Values estimated by a neural network (not first-principles results):

LaIr (P4/mmm, #123), Ir/La site exchange, charge: 0 | ML-r2SCAN | formation energy of a close antisite pair: 4.71 eV